{"formula": "rhombohedral Zn22Cu5As3Au2", "sg": "R3", "xc": "ML-r²SCAN", "interband ε2 (3 eV)": 16}
{"formula": "orthorhombic SrAgPt2Si (strontium silver platinum silicide)", "sg": "Imm2", "xc": "ML-r²SCAN", "interband ε2 (3 eV)": 10}
{"formula": "rhombohedral FeCo2RePt2 intermetallic", "sg": "R3", "xc": "ML-r²SCAN", "interband ε2 (3 eV)": 23}
{"formula": "cubic WCrMnAl intermetallic", "sg": "F-43m", "xc": "ML-r²SCAN", "interband ε2 (3 eV)": 28}
{"formula": "Rh2NiZn5", "sg": "I4/mmm", "xc": "ML-r²SCAN", "interband ε2 (3 eV)": 10}
{"formula": "PdSnAs", "sg": "P21/c", "xc": "ML-r²SCAN", "interband ε2 (3 eV)": 20}
{"formula": "tetragonal Sc3MnRu4 intermetallic", "sg": "P4/mmm", "xc": "ML-r²SCAN", "interband ε2 (3 eV)": 15}
{"formula": "orthorhombic Tb3Ga8 intermetallic", "sg": "Immm", "xc": "ML-r²SCAN", "interband ε2 (3 eV)": 19}
{"formula": "Mg2Sn4Al", "sg": "I4/mmm", "xc": "ML-r²SCAN", "interband ε2 (3 eV)": 13}
{"formula": "CrHfTe2", "sg": "R-3m", "xc": "ML-r²SCAN", "interband ε2 (3 eV)": 10}
{"formula": "orthorhombic Y3AlZn intermetallic", "sg": "Fmmm", "xc": "ML-r²SCAN", "interband ε2 (3 eV)": 10}
{"formula": "tetragonal Ni2Be intermetallic", "sg": "I4/mcm", "xc": "ML-r²SCAN", "interband ε2 (3 eV)": 11}
{"formula": "In2Ni2As3P4", "sg": "R3m", "xc": "ML-r2SCAN+rVV10", "interband ε2 (3 eV)": 17}
{"formula": "orthorhombic Ba2Y5Ga5 intermetallic", "sg": "Amm2", "xc": "ML-r²SCAN", "interband ε2 (3 eV)": 9}
{"formula": "trigonal LaGeI", "sg": "P-3m1", "xc": "ML-r2SCAN+rVV10", "interband ε2 (3 eV)": 6.7}
{"formula": "Ti12In9CoNi8Pt", "sg": "P-3m1", "xc": "ML-r²SCAN", "interband ε2 (3 eV)": 18}